{"compound": "crystalline AlPt/a-Al2O3", "method": "ML-r²SCAN", "remark": "a learned potential made the glass", "unrelaxed work of separation [J/m²]": 1.96}
{"compound": "crystalline YZrN2 on amorphous Al2O3", "method": "ML-r²SCAN", "remark": "a learned potential made the glass", "unrelaxed work of separation [J/m²]": 1.92}
{"compound": "crystalline TaC/a-Al2O3", "method": "ML-r²SCAN", "remark": "a learned potential made the glass", "unrelaxed work of separation [J/m²]": 1.45}
{"compound": "crystalline PtVN2/a-ZrO2", "method": "ML-r²SCAN", "remark": "a learned potential made the glass", "unrelaxed work of separation [J/m²]": 2.10}
{"compound": "Mg3Ba/a-ZrO2", "method": "ML-r²SCAN", "remark": "a learned potential made the glass", "unrelaxed work of separation [J/m²]": 2.13}
{"compound": "V3Mn/a-Al2O3", "method": "ML-r²SCAN", "remark": "a learned potential made the glass", "unrelaxed work of separation [J/m²]": 2.88}
{"compound": "Ir3V/a-HfO2", "method": "ML-r²SCAN", "remark": "a learned potential made the glass", "unrelaxed work of separation [J/m²]": 2.40}
{"compound": "crystalline HfW/a-ZrO2", "method": "ML-r²SCAN", "remark": "a learned potential made the glass", "unrelaxed work of separation [J/m²]": 4.34}
{"compound": "Ti3Ir/a-Al2O3", "method": "ML-r²SCAN", "remark": "a learned potential made the glass", "unrelaxed work of separation [J/m²]": 3.50}
{"compound": "Au3Tc on amorphous ZrO2", "method": "ML-r²SCAN", "remark": "a learned potential made the glass", "unrelaxed work of separation [J/m²]": 0.76}
{"compound": "Lu3Ga/a-Al2O3, with 2 interfacial O atoms per nm²", "method": "ML-r²SCAN", "remark": "a learned potential made the glass", "unrelaxed work of separation [J/m²]": 3.87}
{"compound": "crystalline V3MoN4/a-ZrO2", "method": "ML-r²SCAN", "remark": "a learned potential made the glass", "unrelaxed work of separation [J/m²]": 1.98}
{"compound": "LaTa/a-HfSiO4, with 7 interfacial O atoms per nm²", "method": "ML-r²SCAN", "remark": "a learned potential made the glass", "unrelaxed work of separation [J/m²]": 2.27}
{"compound": "Rh3Ta on amorphous SiO2", "method": "ML-r²SCAN", "remark": "a learned potential made the glass", "unrelaxed work of separation [J/m²]": 0.83}
{"compound": "crystalline W3ZrN4/a-ZrO2", "method": "ML-r²SCAN", "remark": "a learned potential made the glass", "unrelaxed work of separation [J/m²]": 1.60}
{"compound": "NbSi on amorphous ZrO2", "method": "ML-r²SCAN", "remark": "a learned potential made the glass", "unrelaxed work of separation [J/m²]": 1.82}
{"compound": "CdRu/a-Al2O3, with 7 interfacial O atoms per nm²", "method": "ML-r²SCAN", "remark": "a learned potential made the glass", "unrelaxed work of separation [J/m²]": 2.18}
{"compound": "largely disordered Ti3Sc/a-Al2O3", "method": "ML-r²SCAN", "remark": "a learned potential made the glass", "unrelaxed work of separation [J/m²]": 4.66}
{"compound": "crystalline Ta3HfN4/a-HfO2", "method": "ML-r²SCAN", "remark": "a learned potential made the glass", "unrelaxed work of separation [J/m²]": 1.23}
{"compound": "crystalline Nb3HfN4/a-ZrO2", "method": "ML-r²SCAN", "remark": "a learned potential made the glass", "unrelaxed work of separation [J/m²]": 2.34}
{"compound": "crystalline Ti3TaC4 on amorphous Al2O3 with 4.5 O/nm² between them", "method": "ML-r²SCAN", "remark": "a learned potential made the glass", "unrelaxed work of separation [J/m²]": 2.59}
{"compound": "largely disordered Fe3Ba on amorphous Al2O3 with 7 O/nm² between them", "method": "ML-r²SCAN", "remark": "a learned potential made the glass", "unrelaxed work of separation [J/m²]": 2.10}
{"compound": "crystalline FeBi/a-Al2O3", "method": "ML-r²SCAN", "remark": "a learned potential made the glass", "unrelaxed work of separation [J/m²]": 0.20}
{"compound": "RhCd/a-ZrO2, with 4.5 interfacial O atoms per nm²", "method": "ML-r²SCAN", "remark": "a learned potential made the glass", "unrelaxed work of separation [J/m²]": 2.57}